Estimates, from a fitted model

For each compound: ML-estimated heat of formation [eV/atom]; ML-estimated volume per atom [Å³]; ML-estimated bulk modulus K [gigapascals]
MnMg6, 0.04, 21.3, 44.5
F6K2Co, -2.42, 14.69, 21.7
BaSb2TeP, -0.76, 32.3, 30.2
Cu1.72Ag0.08Se, -0.19, 17.13, 78
Ca1.51Sn0.49N2, -0.84, 14.96, 102
RhGe13, -0.05, 19.11, 83
LaOs2Al3.896Ga5.844, -0.43, 17.45, 110
BSbO4, -2.02, 11.00, 85